Surrogate-model predictions

* platinum manganese (110) [P4/mmm] on top of PtIn2(110) [Fm-3m]: ML-estimated r²SCAN+rVV10 work of separation 2.62 J/m²
* W(110) on N-ended Ta2N(−12−11) (ε-Fe2N structure): ML-estimated r²SCAN+rVV10 (remark: this method has passed no lab check, and failed one on pairs that react) work of separation 4.56 J/m²
* samarium(0001) [P6_3/mmc] on top of TcP3(100) [Pnma]: ML-estimated r²SCAN+rVV10 (remark: this method failed a lab check: work of separation) work of separation 3.05 J/m²
* P63/mmc NbSe2(0001) on P63/mmc Zr3Al3C5(0001): ML-estimated r²SCAN+rVV10 work of separation 2.53 J/m²
* platinum(111) [Fm-3m] on top of SrMg2As2(0001) [P-3m1]: ML-estimated r²SCAN+rVV10 (remark: this method failed a lab check: work of separation) work of separation 2.39 J/m²
* thorium(110) [Fm-3m] on top of zirconia(110) [Pca2_1]: ML-estimated r²SCAN+rVV10 (remark: this method failed a lab check: work of separation) work of separation 2.53 J/m²
* hafnium ditelluride (0001) [P-3m1] on top of Ti3Se4(10-10) [P6_3/m]: ML-estimated r²SCAN+rVV10 work of separation 0.8 J/m²
* cobalt monosilicide (110) covered by zinc(0001): ML-estimated r²SCAN+rVV10 (remark: this method has passed no lab check, and failed one on pairs that react) work of separation 1.8 J/m²
* zirconium silicate (110) [I4_1/amd] on top of Ga4GeO8(001) [C2/m]: ML-estimated r²SCAN+rVV10 work of separation 1.72 J/m²
* Mo3Ga(111) [Pm-3n] on top of hafnium ditelluride (0001) [P-3m1]: ML-estimated r²SCAN+rVV10 work of separation 1.76 J/m²
* niobium arsenide (001) [I4_1md] on top of copper niobium sulfide (100) [P-43m]: ML-estimated r²SCAN+rVV10 (remark: this method failed a lab check: work of separation) work of separation 2.27 J/m²
* Zr3GeO8(101) [I-42m] on top of silver aluminum telluride (101) [I-42d]: ML-estimated r²SCAN+rVV10 work of separation 0.97 J/m²
* B13C2(01-12) [R-3m] on top of BaAg5(11-21) [P6/mmm]: ML-estimated r²SCAN+rVV10 work of separation 2.75 J/m²
* LaMg(110) [Pm-3m] on top of yttrium hexaboride (110) [Pm-3m]: ML-estimated r²SCAN+rVV10 work of separation 3.42 J/m²
* Im-3m V(110) on Fm-3m GeTe(111): ML-estimated r²SCAN+rVV10 (remark: this method failed a lab check: work of separation) work of separation 2.71 J/m²
* molybdenum dioxide (10-1) [P2_1/c] on top of nickel ditelluride (0001) [P-3m1]: ML-estimated r²SCAN+rVV10 work of separation 0.3 J/m²